Estimates for ideal, clean interfaces

compound	method	remark	work of separation [J/m²]
Mn₃Ga(001) (I4/mmm) deposited on dinickel silicide (001) (Pnma)	ML-estimated r²SCAN+rVV10	-	3.9
titanium ditelluride (0001) (P3̄m1) deposited on praseodymium niobate (221̄) (C2/c)	ML-estimated r²SCAN+rVV10	this method failed a lab check: work of separation	0.4
P-31m Ta2N(11-2-1) on P6/mmm SrPd5(10-10)	ML-estimated r²SCAN+rVV10	-	4.4
InGaO₃(0001) (P6₃/mmc) deposited on zinc hexafluorostannate (011̄2) (R3̄)	ML-estimated r²SCAN+rVV10	-	0.9
titanium(0001)/C54-structured titanium disilicide (111)	ML-estimated r²SCAN+rVV10	this method has passed no lab check, and failed one on pairs that react	3.9
nickel disilicide (111) (Fm3̄m) deposited on beryllium oxide (112̄0) (P6₃mc)	ML-estimated r²SCAN+rVV10	this method failed a lab check: work of separation	0.5
pentamolybdenum trisilicide (100) (I4/mcm) deposited on lanthanum monoselenide (100) (Fm3̄m)	ML-estimated r²SCAN+rVV10	-	2.3
titanium(0001) (P6₃/mmc) deposited on ThNi₂(0001) (P6/mmm)	ML-estimated r²SCAN+rVV10	-	4.8
niobium arsenide (001) (I4₁md) deposited on Nb₄N₅(001) (I4/m)	ML-estimated r²SCAN+rVV10	-	3.5
germanium telluride (110) (Fm3̄m) deposited on gallium nitride (110) (F4̄3m)	ML-estimated r²SCAN+rVV10	-	0.7
ScRh₃(111) (Pm3̄m) deposited on iron platinum (001) (P4/mmm)	ML-estimated r²SCAN+rVV10	-	4.4
Ti₅Al₂C₃(0001) (R3̄m) deposited on Sc₅Si₃(0001) (P6₃/mcm)	ML-estimated r²SCAN+rVV10	-	3.6
R-3c GaF3(0001) on P41212 SiO2(101)	ML-estimated r²SCAN+rVV10	-	2.6
BaAg₅(0001) (P6/mmm) deposited on potassium azide (100) (I4/mcm)	ML-estimated r²SCAN+rVV10	this method failed a lab check: work of separation	0.6
P-3m1 PdTe2(0001) on Pnma Ru2Si(001)	ML-estimated r²SCAN+rVV10	-	2
silver subfluoride (011̄1) (P3̄m1) deposited on copper gallium oxide (011̄2) (R3̄m)	ML-estimated r²SCAN+rVV10	this method failed a lab check: work of separation	1.5
RbTbS₂(101̄4) (R3̄m) deposited on HZO(102̄) (P2₁) [ferroelectric hafnia (210)]	ML-estimated r²SCAN+rVV10	-	1.1
rubidium selenide (111) (Fm3̄m) deposited on zinc fluoride (100) (P4₂/mnm)	ML-estimated r²SCAN+rVV10	-	0.3
Cu(001) on NaCl(110) (rock salt structure)	ML-estimated r²SCAN+rVV10	this method failed a lab check: a work of adhesion's change between two substrates	0.6
Ti₂AlN(0001) (P6₃/mmc) deposited on KErTe₂(101̄4) (R3̄m)	ML-estimated r²SCAN+rVV10	this method failed a lab check: work of separation	1.7
P4/mbm YB4(110) on Pm-3m HfRu(110)	ML-estimated r²SCAN+rVV10	-	4
platinum silicide (101) (Pnma) deposited on aluminum(100) (Fm3̄m)	ML-estimated r²SCAN+rVV10	-	2.6
rhodium(111) (Fm3̄m) deposited on actinium oxide (0001) (P3̄m1)	ML-estimated r²SCAN+rVV10	this method failed a lab check: work of separation	1.9
Pm-3m TmMg(110) on R-3m Sr3P2O8(01-12)	ML-estimated r²SCAN+rVV10	this method failed a lab check: work of separation	1.3
calcium(111)/molybdenum monoboride (112)	ML-estimated r²SCAN+rVV10	this method has passed no lab check, and failed one on pairs that react	2.7
Ru₅Si₃(010) (Pbam) deposited on strontium pyroborate (001) (P2₁/c)	ML-estimated r²SCAN+rVV10	this method failed a lab check: work of separation	1.4
Ti₄O₅(101) (I4/m) deposited on platinum diselenide (0001) (P3̄m1)	ML-estimated r²SCAN+rVV10	-	2.3
Pt₃Si(111̄) (C2/m) deposited on niobium ditelluride (201̄) (C2/m)	ML-estimated r²SCAN+rVV10	-	1.2
ScNi₂(111) (Fd3̄m) deposited on hafnium disulfide (0001) (P3̄m1)	ML-estimated r²SCAN+rVV10	this method failed a lab check: work of separation	1.6
calcium oxide (100) (Fm3̄m) deposited on bismuth dioxide (111̄) (C2/c)	ML-estimated r²SCAN+rVV10	-	0.9
calcium(111) (Fm3̄m) deposited on carbon(0001) (P6₃/mmc)	ML-estimated r²SCAN+rVV10	-	0.9
zirconium monosilicide (010) (Cmcm) deposited on gallium nitride (112̄0) (P6₃mc)	ML-estimated r²SCAN+rVV10	this method failed a lab check: work of separation	2.5